Surrogate-model predictions

surrogate HSE06 run on alpha-quartz SiO2 (P3221), Zn on Si's site next to interstitial Cu (remark: shallow levels aren't counted) finished: -1/-3 level relative to the VBM = 7.46 eV
surrogate HSE06 run on polar orthorhombic HfO2, complex of the Hf-on-O substitution and the Si_Hf substitutional defect at nearest-neighbour separation finished: binding energy (positive if they attract) (Hf_O(-1) + Si_Hf(0) → Hf_O–Si_Hf(-1)) = 2.52 eV
ML-HSE06 run on anatase TiO2, 1NN complex of Sc on the Ti sublattice with a vacant O site (remark: shallow levels aren't counted) finished: +2/+1 level relative to the VBM = 0.66 eV
ML-predicted HSE06 run on monoclinic ZrO2, nearest-neighbor pair of an extra, interstitial Zr atom and Ag replacing a Zr atom (remark: shallow levels aren't counted) finished: energy of the +2/+1 transition above the valence band top = 0.98 eV
ML-estimated HSE06 run on Si (Fd-3m), vacancy-mediated Li diffusion, diamond-cubic, on Si's site, paired with a vacancy of Si, charge +1 finished: diffusion barrier = 1.36 eV
estimated HSE06 run on beta-Ga2O3, nearest-neighbor pair of interstitial chlorine and lanthanum on the gallium site finished: binding energy (positive if they attract) (La_Ga(0) + Cl_i(+1) → La_Ga–Cl_i(+1)) = 0.38 eV
estimated HSE06 run on wurtzite AlN, nearest-neighbour pair of As substituting for N and substitutional Ga on the Al site finished: binding energy (positive if they attract) (As_N(0) + Ga_Al(0) → As_N–Ga_Al(0)) = 0.14 eV
ML-estimated HSE06 run on wurtzite GaN, interstitial beryllium beside the gallium vacancy finished: binding energy (positive if they attract) (v_Ga(0) + Be_i(+2) → v_Ga–Be_i(+2)) = 2.1 eV